Within ML-r²SCAN, PbSb<sub>2</sub>O<sub>7</sub> [Pa-3] is found to have a formation energy of -1.3 eV/atom.
single-layer α-In<sub>2</sub>Se<sub>3</sub> (octahedral In down) supported on Zn(10-10) was studied in ML-r²SCAN+rVV10 with HSE06 band edges (remark: this method failed a lab check), where its Schottky barrier to the conduction band equals -0.5 eV.
Na<sub>2</sub>MgScF<sub>7</sub> [Imma] was studied in ML-r²SCAN+rVV10, where its formation energy equals -3.7 eV/atom.
PH10C17NF6 [P-4m2] was studied in ML-HSE, where its optical dielectric constant equals 2.6.
Within ML-r²SCAN+rVV10, Fr<sub>2</sub>Se<sub>2</sub> [R-3m] is found to have a formation energy of -1.0 eV/atom.
A dilute Ag solute in Rh [P63/mmc] was studied in ML-r²SCAN, where its ΔH<sub>sol</sub> (elemental solute reference) equals 1.1 eV.
Within ML-r²SCAN, a neutral B vacancy in B2Ti5N3 [R-3m] (B-rich) is found to have a defect formation enthalpy ΔH<sub>f</sub> of 1.4 eV.
FeNi<sub>2</sub> [P6/mmm] was studied in ML-GGA-PBEsol, where its bulk resistivity at room temperature equals 2.3 μΩ-cm.
An As vacancy in MgInAsP [I2<sub>1</sub>2<sub>1</sub>2<sub>1</sub>] was studied in ML-DD-RSH-CAM (remark: further charges may be stable), where its trap level E<sub>t</sub> − E<sub>v</sub> (0/1-) equals 1.1 eV.
Within ML-r²SCAN+rVV10, a-Te<sub>0.66</sub>Sn<sub>0.34</sub> (remark: a learned potential made the glass) is found to have a ρ of 6.0 g/cc.
A (011)-oriented surface of Yb<sub>2</sub>PdGe<sub>6</sub> [Amm2] was studied in ML-r²SCAN, where its E<sub>vac</sub> − E<sub>F</sub> equals 4.2 eV.
Within ML-r²SCAN, a (103)-oriented surface of LaAu [P4/mmm] is found to have a specific surface energy of 0.9 J/m^2.